A fitted model's guesses for real and hypothetical materials.

ML-r²SCAN run on Mg4ZnCdSb2O11 (space group P-1, #2) finished: static εr = 11.8
ML-r²SCAN run on crystalline WIrN2/a-ZrO2 stack, with 7 interfacial O atoms per nm² (remark: a learned potential made the glass) finished: unrelaxed work of separation = 3.51 J/m^2
ML-r2SCAN+rVV10 run on Al-terminated Ta2AlC(0001) with a Pb(001) overlayer (remark: this method failed a lab check) finished: separation work = 1.48 J/m^2
ML-HSE run on AlPS4 (aluminum thiophosphate) (space group P-1, #2), sulfur-site vacancy (remark: further charges may be stable) finished: donor level (1+/0) above Ev = 0.47 eV
ML-r2SCAN+rVV10 run on Y4Tm13Mn2In2Fe2 (space group P-62m, #189), (20-21) slab finished: work function Φ = 3.31 eV
an ML model of a learned potential run on melt-quenched amorphous As13S43Se44 finished: ρ = 3.24 g/cc
ML-r2SCAN+rVV10 run on KIn2GaP2SeS3 (space group P-1) finished: rigidity modulus = 15.3 GPa
ML-r²SCAN run on LuInO3 (space group P63cm), (11-20) surface finished: E_vac − E_VBM = 5.96 eV
ML-r2SCAN with HSE06 band edges run on melilite-type Ba2ZnGe2O7, substitutional antimony impurity at the germanium site, at the allowed chemical potentials that minimize its formation energy (remark: further charges may be stable) finished: formation energy (EF = Eg/2) = 0.80 eV
ML-r²SCAN run on Ca3In2O6 (space group Pbam, #55), (021) slab finished: surface energy σ = 1.15 J/m^2
ML-r2SCAN+rVV10 run on TiMnAuP (space group Pm, #6) finished: formation energy from the elements = -0.67 eV/atom
ML-r²SCAN run on CaAuGe (space group P63mc, #186), (10-10) slab finished: work function Φ = 2.89 eV